# Properties predicted by machine learning for possibly hypothetical materials (not calculations)

When YIrAl5 [P4/mmm] is calculated with ML-r2SCAN, the imaginary part of the interband dielectric function at 1.25 eV is 20.8.
When ordered Zr0.5Ti1.5Cu [Cmcm] is calculated with ML-r2SCAN, the maximum ρλ over the transport axes is 33.1 ×10⁻¹⁶ Ω m².
When RaMgCu2O4 [Amm2] is calculated with ML-r2SCAN, the longitudinal acoustic velocity is 4.50 km s⁻¹.
When Mo3AgBi [P21/m] is calculated with ML-r2SCAN, the ε′(633 nm) is 9.4.
When La4Ge3Bi4Pt8Se [P4/nmm] is calculated with ML-r2SCAN, the imaginary part of the interband dielectric function at 1.25 eV is 20.7.
We ran ML-r2SCAN on K2ZrOs3O12 [C2] and found that its predicted fundamental gap including spin–orbit effects is 0.02 eV.
We ran ML-r2SCAN on Pd2Te [C2/m] and found that its volume-normalized absorption cross section of a small nanosphere in water (400–700 nm) is 21.5 μm²/μm³.
When K3Sc2HfTe6 [C2/m] is calculated with ML-r2SCAN+rVV10, the reflectivity at the bottom of the spectral dip is 21.6 %.